According to ML-r2SCAN, tetragonal Ag1 Ca1 Ge2 Pd1 in I-4m2, #119 has a lowest plasma frequency ωp of 5.23 eV.
At the ML-r2SCAN level, rhombohedral La3 Pd8 Pt1 in R3m, #160 shows an Im ε_inter at ħω = 1.25 eV of 30.5.
At the ML-r2SCAN level, tetragonal Au3 Pd1 Sn4 Y2 in P-4m2, #115 shows a product of resistivity and mean free path of 19.1 ×10⁻¹⁶ Ω m².
At the ML-r2SCAN level, MgGa2SnAs4 in I-42m shows a Young's modulus of 85 GPa.